ordered CsRb0.5Li0.5SiTeSe2 (R3m, No. 160) by ML-r2SCAN+rVV10 → distance to the next valence band 0.030 eV
Au2Bi4CuTaRb8 (C2/m, No. 12) by ML-r2SCAN+rVV10 → distance to the next valence band 0.104 eV
C4H6N4O2 (Cc, No. 9) by ML-r2SCAN+rVV10 → distance to the next valence band 0.002 eV
TiLi5P3 (C2/c, No. 15) by ML-DFT-r2SCAN → distance to the next valence band 0.097 eV
AuN5 (P2_1/m, No. 11) by ML-DFT-r2SCAN → distance to the next valence band 0.053 eV
Ta2K2Rb2O7 (C2/m, No. 12) by ML-DFT-r2SCAN → distance to the next valence band 0.017 eV
AuPbZn2K4 (Amm2, No. 38) by ML-DFT-r2SCAN → distance to the next valence band 0.529 eV
C8H18BrLiN2O4 (Fdd2, No. 43) by ML-r2SCAN+rVV10 → distance to the next valence band 0.000 eV
Tl2PbI8 (C2/m) by ML-r2SCAN+rVV10 → distance to the next valence band 0.072 eV
TlLiNa2Br4 (Cmcm, No. 63) by ML-r2SCAN+rVV10 → distance to the next valence band 0.006 eV
C14H6Cl8Si (P-1) by ML-r2SCAN+rVV10 → distance to the next valence band 0.052 eV
Th2K2Se5 (Cmce, No. 64) by ML-r2SCAN+rVV10 → distance to the next valence band 0.055 eV
Ca2AgIO6 (P-3, No. 147) by ML-DFT-r2SCAN → distance to the next valence band 0.009 eV
BiN3O9 (P2_1/c, No. 14) by ML-r2SCAN+rVV10 → distance to the next valence band 0.000 eV
Ge3(PO4)F3 (P1) by ML-DFT-r2SCAN → distance to the next valence band 0.238 eV
CsThS2H (C2) by ML-r2SCAN+rVV10 → distance to the next valence band 0.249 eV
ordered K0.5Rb1.5Si3Ir (P2_13, No. 198) by ML-r2SCAN+rVV10 → distance to the next valence band 0.000 eV
C10H9IO2 (P312, No. 149) by ML-r2SCAN+rVV10 → distance to the next valence band 0.005 eV
Y3AsTe6 (Cmc2_1, No. 36) by ML-r2SCAN+rVV10 → distance to the next valence band 0.054 eV
ScDy6Pr17O36 (P1, No. 1) by ML-DFT-r2SCAN → distance to the next valence band 0.002 eV
C15H16INO4 (P2_1, No. 4) by ML-r2SCAN+rVV10 → distance to the next valence band 0.001 eV
PaScCa2N4 (P2/m, No. 10) by ML-DFT-r2SCAN → distance to the next valence band 0.077 eV
Nb2Y2BaO9 (P3, No. 143) by ML-DFT-r2SCAN → distance to the next valence band 0.006 eV
Si2Te3 (C2, No. 5) by ML-r2SCAN+rVV10 → distance to the next valence band 0.150 eV